Estimated by a model fitted to DFT

zincblende cadmium telluride in F-43m, nitrogen-potassium pair (N<sub>Te</sub>–K<sub>i</sub>); surrogate hybrid DFT (HSE06); binding energy E<sub>b</sub> ((N<sub>Te</sub>-K<sub>i</sub>)<sup>0</sup> formed from N<sub>Te</sub><sup>-1</sup> + K<sub>i</sub><sup>+1</sup>, positive if bound): 0.48 eV
sinoite (disilicon dinitride oxide), aluminum-yttrium pair (Al<sub>Si</sub>–Y<sub>Si</sub>); ML-estimated hybrid DFT (HSE06) (remark: shallow levels aren't counted); trap depth E<sub>c</sub> − E<sub>t</sub> (−1/−2): 4.23 eV